Estimated by a model fitted to DFT

We ran ML-HSE06 on a nearest-neighbor pair of an oxygen interstitial and potassium at a silicon site in β-Si3N4 and found that its fixed-charge binding energy (q = +1) is 2.07 eV.
When vacancy-mediated O_N (V_N partner), q = +4 in wurtzite AlN is calculated with estimated r2SCAN, the migration barrier is 2.54 eV.
When Be substituting for B next to a Re atom occupying a B site in zinc-blende BAs is calculated with ML-predicted HSE06, the association energy for Be_B(-1) + Re_B(+1) → Be_B–Re_B(0) is 0.6 eV.
We ran ML-estimated r2SCAN on mobile interstitial Ag with charge 0 in silicon and found that its activation energy for migration is 0.31 eV.
We ran ML-estimated HSE06 on an interstitial Na atom adjacent to the Te_O substitutional defect in anatase TiO2 (remark: shallow levels aren't counted) and found that its +7/+5 level, VBM-referenced is 1.37 eV.
When a complex of Cu at a Hf site and a N interstitial in baddeleyite-type HfO2 is calculated with ML-estimated HSE06, the neutral complex dissociation energy is 4.3 eV.
When a complex of Se on the O site and a vacancy on the Mg site in rock-salt MgO is calculated with estimated HSE06, the energy released by the reaction Se_O(+2) + v_Mg(+1) → Se_O–v_Mg(+3) is 5.3 eV.
We ran ML-r2SCAN on Zr interstitial in the +2 charge state in ZnTe (zinc-blende) and found that its rate-limiting migration barrier is 1.45 eV.
When lithium at a silicon site next to a Li_i interstitial in alpha-quartz SiO2 is calculated with ML-HSE06 (remark: shallow levels aren't counted), the transition level for +1/0 relative to the VBM is 1.13 eV.
When Al on the Hf site paired with La substituting for Si in hafnon, HfSiO4 is calculated with surrogate HSE06, the binding energy (positive if they attract) (Al_Hf(0) + La_Si(+1) → Al_Hf–La_Si(+1)) is 1.7 eV.
When migration of interstitial Cu in Si2N2O (Cmc21) (orthorhombic, charge -1) is calculated with estimated r2SCAN, the migration barrier is 0.42 eV.
When the Be-on-Al substitution adjacent to the Si_Al substitutional defect in α-Al2O3 is calculated with ML-predicted HSE06 (remark: shallow levels aren't counted), the transition level above valence band (0/-2) is 7.36 eV.
When the Al_Hf-Ge_Hf complex in Hf0.5Zr0.5O2 in hafnia's polar orthorhombic form, with Hf and Zr in alternate (001) planes is calculated with estimated HSE06 (remark: shallow levels aren't counted), the location of ε(-1/-3) above the valence band edge is 4.32 eV.
When interstitially diffusing Cr, q = 0 in garnet Y3Al5O12 is calculated with ML-estimated r2SCAN, the energy barrier for diffusion (excluding formation) is 0.65 eV.
When the nearest-neighbour pair of Nb at a site normally held by In and S occupying one O site in bixbyite In2O3 is calculated with ML-estimated HSE06 (remark: shallow levels aren't counted), the +8/+6 level relative to the VBM is 0.36 eV.
We ran surrogate HSE06 on a Zn atom occupying a Zr site beside Cl replacing an O atom in monoclinic ZrO2 (P21/c) and found that its binding energy of the pair in charge state -1 is 1.81 eV.
We ran ML-estimated HSE06 on the Mg_La-Y_La pair in hexagonal La2O3 and found that its binding energy of the complex formed via Mg_La(-1) + Y_La(0) → Mg_La–Y_La(-1) is 0.13 eV.
We ran ML-estimated HSE06 on Si substituting for Ge paired with an extra, interstitial Fe atom in rutile GeO2 (P42/mnm) and found that its defect-pair binding energy for Si_Ge(0) + Fe_i(+2) → Si_Ge–Fe_i(+2) is 0.26 eV.
We ran ML-HSE06 on a complex of one Y atom in place of a host Sn atom and one In atom in place of a host Sn atom at nearest-neighbour separation in alpha-SnO (P4/nmm) and found that its binding energy (Fermi level at the valence band's top) is 0.24 eV.
We ran ML-r2SCAN on vacancy-assisted Sn on Ge sites (with V_Ge) [+2] in Ge (Fd-3m) (diamond-cubic) and found that its kinetic barrier to long-range diffusion is 1.32 eV.
When vacancy-mediated vanadium diffusion on the N sublattice in rock-salt zirconium mononitride is calculated with ML-predicted r2SCAN, the migration barrier is 4.05 eV.
When interstitial O diffusion in GaSb (F-43m) (zinc-blende, charge -2) is calculated with ML-predicted r2SCAN, the migration energy is 1.62 eV.
We ran ML-estimated r2SCAN on Ga on interstitial sites carrying total charge +1 in zinc-blende ZnSe and found that its long-range migration barrier is 0.94 eV.
When an In_Ce substitution paired with tellurium at an oxygen site in ceria (CeO2) (Fm-3m) is calculated with ML-predicted HSE06 (remark: shallow levels aren't counted), the +1/-1 level relative to the VBM is 1.69 eV.
When N on B's site next to S on N's site in c-BN is calculated with ML-estimated HSE06, the binding energy for N_B(+1) + S_N(+1) → N_B–S_N(+2) is -0.35 eV.
We ran surrogate HSE06 on Cd occupying one Si site and K occupying one Si site on neighbouring sites in 4H-SiC (remark: shallow levels aren't counted) and found that its ε(+1/-1) measured down from the conduction band edge is 2.29 eV.
When a single Cl atom replacing As next to a vacancy left by a missing As atom in zinc-blende GaAs is calculated with ML-estimated HSE06 (remark: shallow levels aren't counted), the location of ε(+3/+1) above the valence band edge is 0.14 eV.
We ran estimated r2SCAN on the +2 state of interstitial S in GaN (wurtzite) and found that its activation energy for migration is 1.3 eV.
When one Re atom in place of a host Ga atom paired with an extra F atom between lattice sites at nearest-neighbour distance in InGaZnO4 (P2/m) (an ordered alloy) is calculated with ML-estimated HSE06, the reaction energy gain for Re_Ga(+3) + F_i(-1) → Re_Ga–F_i(+2) is 1.26 eV.
We ran surrogate HSE06 on the Ga_W-Mn_W complex in bulk 2H-WSe2 (remark: shallow levels aren't counted) and found that its (-1/-2) level measured from the valence band maximum is 0.63 eV.
We ran ML-HSE06 on the 1NN complex of substitutional Mg on the Y site with one Ag atom in place of a host Y atom in cubic Y2O3 (Ia-3) (remark: shallow levels aren't counted) and found that its position of the 0/-1 level above the VBM is 1.2 eV.
We ran estimated HSE06 on a single Sn atom replacing Si as a nearest neighbour of the Cr interstitial in SiGe, ordered as zinc blende (the real alloy is random) (remark: shallow levels aren't counted) and found that its thermodynamic +1/0 level above the valence band is 0.82 eV.